Properties predicted by machine learning for known or invented materials:

Formula & Symmetry & Case & Method & Remark & Result \\
\hline
UZnO$_{3}$ & P$\bar{1}$, #2 & - & ML-DFT-r2SCAN & - & shear modulus G 46.0 GPa \\
Ba$_{2}$CuInS$_{4}$ (10$\bar{2}$) & P1, #1 & - & ML-DFT-r2SCAN & - & surface energy γ 0.47 J/m2 \\
Cu$_{2}$ZnSiTe$_{2}$S$_{2}$ & P1, #1 & - & ML-r2SCAN+rVV10 & - & estimated E$_{g}$ 1.22 eV \\
In$_{0.8125}$Ga$_{0.1875}$P$_{0.625}$Sb$_{0.375}$/Al$_{0.375}$Ga$_{0.625}$Sb heterojunction, pseudomorphic on In$_{0.75}$Al$_{0.25}$As(110) & - & - & ML-HSE06+SOC & this method failed a lab check & ΔE$_{c}$ (Al$_{0.375}$Ga$_{0.625}$Sb relative to In$_{0.8125}$Ga$_{0.1875}$P$_{0.625}$Sb$_{0.375}$) 0.60 eV \\
LiNi$_{8}$O$_{9}$ (10$\bar{1}$4) & R$\bar{3}$, #148 & - & ML-DFT-r2SCAN & - & CO adsorption energy (r2SCAN) -1.09 eV \\
film of Cd (0001) on BaWO$_{4}$ (101) & - & - & ML-r2SCAN+rVV10 with HSE06 band edges & - & E$_{c}$ − E$_{F}$ at the interface 2.48 eV \\
tetragonal Ba$_{2}$PbO$_{4}$ (110)/hexagonal K$_{3}$P (0001) interface & - & - & ML-r2SCAN+rVV10 with HSE06 band edges & - & ΔE$_{v}$ (Ba$_{2}$PbO$_{4}$ relative to K$_{3}$P) -1.98 eV \\
wurtzite-stannite copper magnesium tin sulfide & - & neutral vacancy on the copper sublattice, under copper-rich conditions & ML-DFT-r2SCAN & - & formation energy E$_{f}$ 0.68 eV \\
Tl$_{2}$MoO$_{6}$ & Pbcn, #60 & - & ML-r2SCAN+rVV10 & - & E$_{form}$ -1.38 eV atom⁻¹ \\
film of TiAl (101) on Nb$_{2}$C (01$\bar{1}$1) & - & - & ML-r2SCAN+rVV10 & this method failed a lab check & work of separation (WoS) 3.68 J/m2 \\
CaScSe2 & R-3m & - & ML-DFT-r2SCAN & - & incompressibility 69 GPa \\
film of Mg (0001) on AlF$_{3}$ (10$\bar{1}$0) & - & - & ML-r2SCAN+rVV10 with HSE06 band edges & - & E$_{c}$ − E$_{F}$ at the interface 2.28 eV \\
Li$_{2}$NiMn$_{3}$O$_{8}$ & Pm, #6 & - & ML-r2SCAN+U & - & estimated E$_{g}$ 1.43 eV \\
CuRu$_{3}$O$_{12}$ & R3c, #161 & Cu and O on each other's sites, charge: 0 & ML-DFT-r2SCAN & - & defect formation energy E$_{form}$ of a closely spaced antisite pair 2.03 eV \\
Ge$_{3}$Se$_{5}$ (100) & Pmmn, #59 & - & ML-DFT-r2SCAN & - & NH$_{3}$ adsorption energy (r2SCAN) -0.67 eV \\
La$_{2}$PPd$_{3}$Si$_{4}$ & Cmcm, #63 & - & ML-DFT-r2SCAN & - & incompressibility 123 GPa \\
Rb$_{4}$Br$_{7}$F & Pnna, #52 & - & ML-r2SCAN+rVV10 & - & shear modulus G 6.5 GPa \\
Ru3Sr on amorphous HfO2 with 4.5 O/nm² between them & - & - & ML-DFT-r2SCAN & a learned potential made the glass & work of separation with slabs frozen at the interface geometry 2.76 J/m2 \\
KGa(SeO$_{4}$)$_{2}$ (001) & C2/m, #12 & - & ML-DFT-r2SCAN & - & ionization energy 5.96 eV \\
barium zinc niobate (Ba$_{3}$ZnNb$_{2}$O$_{9}$) & P$\bar{3}$m1, #164 & hydrogen in an interstitial position & ML-DFT-HSE06 & further charges may be stable & acceptor level (0/−) above E$_{v}$ 4.15 eV \\
Zr$_{3}$Ga$_{2}$ deposited on ZnSe (001) & - & - & ML-DFT-r2SCAN & - & interfacial energy -0.39 J/m2 \\
Fe2Al9 & P21/c & (011) surface & ML-DFT-r2SCAN & - & surface energy γ 1.43 J/m2 \\
Sr$_{0.5}$Pb$_{0.5}$Zr$_{0.75}$Hf$_{0.25}$O$_{3}$/La$_{0.5}$Y$_{0.5}$Al$_{0.5}$Lu$_{0.5}$O$_{3}$ heterojunction, pseudomorphic on LaScO$_{3}$(001) & - & - & an ML model of a dielectric-dependent hybrid+SOC & this method failed a lab check & ΔE$_{v}$ (Sr$_{0.5}$Pb$_{0.5}$Zr$_{0.75}$Hf$_{0.25}$O$_{3}$ relative to La$_{0.5}$Y$_{0.5}$Al$_{0.5}$Lu$_{0.5}$O$_{3}$) 0.53 eV \\
Pt(Tc) alloy at 400 K & - & - & ML-DFT-r2SCAN & - & Gibbs free energy of grain boundary segregation 0.00 eV \\
Sm$_{2}$EuBeO$_{5}$ & P2$_{1}$/c, #14 & - & ML-r2SCANh & - & electronic dielectric constant 4.44 \\
BiSb$_{7}$O$_{19}$ & P$\bar{6}$c2, #188 & Bi and Sb on each other's sites, charge: 0 & ML-DFT-r2SCAN & - & defect formation energy E$_{form}$ of a closely spaced antisite pair 2.40 eV \\
Y$_{2}$Fe$_{8}$Co$_{9}$ & P6/mmm, #191 & - & ML-DFT-PBEsol & - & incompressibility 167 GPa \\
lithium hexafluoromolybdate(IV) (Li$_{2}$MoF$_{6}$) & P4$_{2}$/mnm, #136 & - & ML-DFT-HSE06 & - & estimated E$_{g}$ 2.21 eV \\
4H-SiC with an a-Ti$_{0.6}$Al$_{0.4}$O$_{1.31}$N$_{0.33}$ overlayer & - & - & ML-r2SCAN with hybrid band edges & a learned potential made the glass; this method failed a lab check & conduction band discontinuity (barrier for electrons) -0.50 eV \\
cubic CdTe (110) covered by monoclinic Pd$_{5}$B$_{2}$ (201), fit 3 & - & - & ML-r2SCAN+rVV10 & this method failed a lab check & work of interfacial separation 1.39 J/m2 \\
Ag2AlBO4 & I-4 & - & ML-DFT-r2SCAN & - & conduction-band effective mass 0.41 m0 \\
YCuTeS & C222, #21 & vacancy on the sulfur sublattice, at the defect's most favorable μ limit & ML-r2SCAN with HSE06 band edges & further charges may be stable & formation energy ΔE$_{f}$ with the Fermi level at the center of the bandgap 2.63 eV \\